formula & symmetry & functional & result \\
\hline
KS$_8$Sc$_5$ & Immm & ML-HSE06, on the structure from r2SCAN+rVV10 & electronic permittivity in HSE06 5.8 \\
CaIrO$_4$ & C2/c & ML-r²SCAN & electronic permittivity by r2SCAN 8.0 \\
BaGa4Sb2O12 & I4/m & ML-r²SCAN & electronic permittivity 3.7 \\
Na$_2$NiO$_4$Ti & P2/m & ML-HSE06, on the structure from r2SCAN & electronic permittivity 4.0 \\
ZnMgHfO4 & Imma & ML-r2SCAN+U and HSE06 & electronic permittivity 3.6 \\
BeO$_3$Ti & R$\bar{3}$ & ML-r²SCAN & electronic permittivity 5.0 \\
SrAg2GeS4 & R-3m & ML-r²SCAN & electronic permittivity by r2SCAN 6.2 \\
Ba$_2$CrO$_6$Ru & Fm$\bar{3}$m & ML-r²SCAN & electronic permittivity by r2SCAN 7.5 \\
Ca$_2$H$_6$Os & Fm$\bar{3}$m & ML-r²SCAN & electronic permittivity 4.2 \\
NiTi2O2(VO4)2 & P21/c & ML-HSE & electronic permittivity 5.3 \\
C$_{12}$CoI$_{16}$N$_2$O$_8$ & Imm2 & ML-r2SCAN+rVV10 and HSE06 & electronic permittivity 3.8 \\
Tb3CuSnSe7 & Pc & ML-r²SCAN & electronic permittivity 9 \\
Se$_2$SnZn & C2/c & ML-r2SCANh & electronic permittivity 10 \\
Ba3HfSe5 & Pnma & ML-r²SCAN & electronic permittivity 5.9 \\
Ba$_2$CaFFeO$_4$ & I4mm & ML-r²SCAN & electronic permittivity by r2SCAN 4.0 \\
PbPr2Ge2S8 & Cc & ML-r²SCAN & electronic permittivity by r2SCAN 6.5 \\
Ba11Sr11W8O46 & R3c & ML-r²SCAN & electronic permittivity 3.9 \\
BeH$_6$Rb$_2$Sr & Fm$\bar{3}$m & ML-r²SCAN & electronic permittivity by r2SCAN 3.0 \\
Al$_2$Ca$_3$Gd$_2$Ni$_6$O$_{20}$ & P1 & ML-r2SCAN+U and HSE06 & electronic permittivity 6.1 \\
S$_2$Sc & C2/m & ML-r²SCAN & electronic permittivity by r2SCAN 7.4 \\
GaInO$_3$ & P6$_3$cm & ML-HSE06, on the structure from r2SCAN & electronic permittivity in HSE06 3.9 \\
Ca$_2$Fe$_2$O$_{25}$Sn$_2$Ti$_8$ & C2/m & ML-r2SCAN+U and HSE06 & electronic permittivity 4.7 \\
BaO$_4$PbSr$_2$ & I$\bar{4}$2m & ML-HSE & electronic permittivity 4.2 \\
H$_2$KNO$_3$Se & P2$_1$/c & ML-HSE & electronic permittivity 2.4 \\
Na4CaMg3P4 & I-42m & ML-r²SCAN & electronic permittivity by r2SCAN 6.2 \\
Cs3SCl & Pnma & ML-r²SCAN & electronic permittivity by r2SCAN 3.0 \\
Al$_2$F$_9$In & P321 & ML-r²SCAN & electronic permittivity 2.0 \\
AsBi$_2$O$_6$P & Pnn2 & ML-r²SCAN & electronic permittivity 4.4 \\
CsGa$_2$NbO$_9$RbTa & Pm & ML-r²SCAN & electronic permittivity by r2SCAN 3.3 \\
Ba$_2$NbO$_6$V & I4/mmm & ML-HSE & electronic permittivity 5.1 \\
AlO & P$\bar{4}$ & ML-r²SCAN & electronic permittivity by r2SCAN 3.9 \\
Br$_3$H$_6$MgN$_3$Ti & C2/c & ML-HSE & electronic permittivity 3.5 \\